PdTe2 in contact with InGaP2 (001) | ML-r2SCAN with HSE06 band edges (remark: this method failed a lab check) | ΦBn: 0.99 eV
In2HfO5 (space group P21/c) | ML-DFT-r2SCAN (remark: without LO-TO splitting) | highest Γ-point phonon frequency: 758 cm^-1
film of rhombohedral RbYS2 (0001) on trigonal SrMg2Bi2 (0001), coincidence cell 2 | ML-r2SCAN+rVV10 (remark: this method failed a lab check) | work of separation per unit area: 0.17 J/m²
monoclinic K2BaY2Zr2O9 (space group Pm) | ML-DFT-HSE06 | optical dielectric constant: 3.70
cubic ScNiPtGa(111) surface (space group F-43m) | ML-DFT-r2SCAN | workfunction: 4.31 eV
ZrO2/single-layer WS2 heterojunction | ML-r2SCAN with hybrid band edges (remark: a learned potential made the glass; this method failed a lab check) | conduction band offset (ZrO2 relative to WS2): 1.41 eV
monoclinic Li2PbGeSe4 (space group Cm) | ML-r2SCAN+rVV10 | r2SCAN-BTE orientationally averaged lattice thermal conductivity at room temperature in the isotopically pure limit: 0.65 W/(m·K)
Ba2In2(B2O5)(BO3)2 (space group C2/c), Nd on Ba's site, in the growth that favours it most | ML-r2SCAN with HSE06 band edges (remark: further charges may be stable) | formation energy (EF = Eg/2): -0.10 eV